Estimates from a network trained on simulations for known or invented materials (not simulated directly):

Compound	Symmetry	System	Functional	Remark	Result
Fm-3m LaTe(100) deposited on P63mc AlN(11-20)	-	-	ML-r2SCAN+rVV10 with HSE06 band edges	this method failed a lab check	Schottky barrier Φ_p 3.58 eV
ordered Ba0.5Ca0.5F2(001) slab	Pmmn	from the bulk band edges	ML-HSE06	-	CBM depth below vacuum -0.40 eV
Sn2TeS	Pmn21	at 300 K	ML-r2SCAN+rVV10	-	median heat-carrier lifetime 6.0 ps
Sr8Cr3OsO16	I422	-	ML-r2SCAN+U	-	v_m 4.12 km/s
I4/mmm Ba4Sb2O(001) with a P6/mmm AlB2(0001) overlayer	-	-	ML-r2SCAN+rVV10	-	interface dipole Δ 2.51 eV
Ba2MnHf2O8	C2/m	-	ML-HSE06	-	index of refraction 2.02
MgGeO3	Pbca	Br on O's site, in the growth that favours it most	ML-r2SCAN with HSE06 band edges	further charges may be stable	formation energy (charge -1, Fermi level at VBM) 7.25 eV
V5Cr	C2/m	-	ML-r2SCAN	-	T_ord (mean field) 222 K